Task: estimate the ML-r²SCAN result for PbY₂O₅(110) [Cmcm].
Answer: valence band maximum below the vacuum level 6.02 eV